Estimates for ideal, clean interfaces

[estimated r2SCAN+rVV10] V2GaC(0001) deposited on aluminum carbide (0001) (remark: this method failed a lab check: work of separation): interfacial work of separation = 2.4 J/m²
[estimated r2SCAN+rVV10] HfPdSn(100) deposited on lanthanum oxyorthosilicate (010): interfacial work of separation = 1.2 J/m²
[estimated r2SCAN+rVV10] zirconium dodecaboride (111) deposited on dititanium oxide (0001): interfacial work of separation = 8.6 J/m²
[estimated r2SCAN+rVV10] P213 FeSi(110) on F-43m InSb(110): interfacial work of separation = 2 J/m²
[estimated r2SCAN+rVV10] tantalum digermanide (0001) deposited on rhombohedral alumina(0001) (remark: this method failed a lab check: work of separation): interfacial work of separation = 1.5 J/m²
[estimated r2SCAN+rVV10] OsAl2(001) deposited on Zr3GeO8(001): interfacial work of separation = 2.3 J/m²
[estimated r2SCAN+rVV10] Fm-3m Pd(110) on R-3m Cs2O(10-14) (remark: this method failed a lab check: work of separation): interfacial work of separation = 1.4 J/m²
[estimated r2SCAN+rVV10] bismuth niobate (100) deposited on Zr3GeO8(101): interfacial work of separation = 1.9 J/m²